Estimated by a model fitted to DFT

Crystal	Method	Remark	W_sep [J m⁻²]
β-Ta2N(10-10) on top of pyroxene-type BiGaO3(001)	ML-predicted r²SCAN+rVV10	this method failed a lab check: work of separation	2.6